{"formula": "Pt2Si on ZnO(0001)", "xc": "ML-r2SCAN", "interface energy [J/m²]": -0.01}
{"formula": "V3Ir/3C-SiC(110) Schottky contact", "xc": "ML-r2SCAN", "interface energy [J/m²]": 2.35}
{"formula": "YIn/F-terminated diamond(001) Schottky contact", "xc": "ML-r2SCAN", "interface energy [J/m²]": -3.07}
{"formula": "ZrPd3/SiGe(110) Schottky contact", "xc": "ML-r2SCAN", "interface energy [J/m²]": 0.79}
{"formula": "Pt3Te4 on Ge(110)", "xc": "ML-r2SCAN", "interface energy [J/m²]": 0.36}
{"formula": "ScPt/BeTe(001) Schottky contact", "xc": "ML-r2SCAN", "interface energy [J/m²]": 0.28}
{"formula": "BePd/CdSe(0001) Schottky contact", "xc": "ML-r2SCAN", "interface energy [J/m²]": 0.69}
{"formula": "CoGa3 on AlAs(110)", "xc": "ML-r2SCAN", "interface energy [J/m²]": 1.02}
{"formula": "TiAl2/Cd2SeTe(110) Schottky contact", "xc": "ML-r2SCAN", "interface energy [J/m²]": 0.93}
{"formula": "WC/CdS(0001) Schottky contact", "xc": "ML-r2SCAN", "interface energy [J/m²]": 1.66}
{"formula": "PtCoO2 on 3C-SiC(001)", "xc": "ML-r2SCAN", "interface energy [J/m²]": -2.74}
{"formula": "Er3Si5 on ZnTe(110)", "xc": "ML-r2SCAN", "interface energy [J/m²]": -0.03}
{"formula": "AuIn2 on Ga2AsP(001)", "xc": "ML-r2SCAN", "interface energy [J/m²]": 0.83}
{"formula": "Y3Au2/InAlP2(001) Schottky contact", "xc": "ML-r2SCAN", "interface energy [J/m²]": -1.35}
{"formula": "Sc3RuC4/ZnO(10-10) Schottky contact", "xc": "ML-r2SCAN", "interface energy [J/m²]": -2.67}
{"formula": "RhSi/CdS(0001) Schottky contact", "xc": "ML-r2SCAN", "interface energy [J/m²]": 1.40}
{"formula": "Ru2P/ZnS(001) Schottky contact", "xc": "ML-r2SCAN", "interface energy [J/m²]": 1.13}
{"formula": "PdZn/Ge(001) Schottky contact", "xc": "ML-r2SCAN", "interface energy [J/m²]": 0.86}
{"formula": "Gd3Si5/AlGaN2(0001) Schottky contact", "xc": "ML-r2SCAN", "interface energy [J/m²]": 0.56}
{"formula": "Pt2Ga3/ZnO(10-10) Schottky contact", "xc": "ML-r2SCAN", "interface energy [J/m²]": 0.88}
{"formula": "PdSi/F-terminated diamond(001) Schottky contact", "xc": "ML-r2SCAN", "interface energy [J/m²]": -2.87}
{"formula": "ZrB12/SiGe(001) Schottky contact", "xc": "ML-r2SCAN", "interface energy [J/m²]": 1.44}
{"formula": "Nb2Se on Si(001), with segregated Pd", "xc": "ML-r2SCAN", "interface energy [J/m²]": 0.37}
{"formula": "Ti5Ge3/InGaP2(110) Schottky contact", "xc": "ML-r2SCAN", "interface energy [J/m²]": 0.15}